# Neural-network predictions for possibly hypothetical materials (not simulated directly)

Calculations on Eu7H12I2 (P-6) with ML-r2SCAN shifted to the HSE06 gap yield a birefringence at 589 nm of 0.058. With ML-r2SCAN+rVV10 shifted to the HSE06 gap, we obtain for P7ClO10F22 (I4/m) a birefringence at 589 nm of 0.059. Calculations on P11H14AuCl4NOS (P-1) with ML-r2SCAN+rVV10 shifted to the HSE06 gap yield a birefringence at 589 nm of 0.250. With ML-r2SCAN+rVV10 shifted to the HSE06 gap, we obtain for In2SnF6 (P-3m1) a birefringence at 589 nm of 0.122. With ML-r2SCAN+rVV10 shifted to the HSE06 gap, we obtain for K6IBr3Cl2 (C2/m) a birefringence at 589 nm of 0.0025. Calculations on CeCl3F (C2/m) with ML-r2SCAN+rVV10 shifted to the HSE06 gap yield a birefringence at 589 nm of 0.65. With ML-r2SCAN+U shifted to the HSE06 gap, we obtain for SiGeO3 (Pmma) a birefringence at 589 nm of 0.092. Calculations on Cs4Ag3BiTe2 (P-42m) with ML-r2SCAN+rVV10 shifted to the HSE06 gap yield a birefringence at 589 nm of 0.45.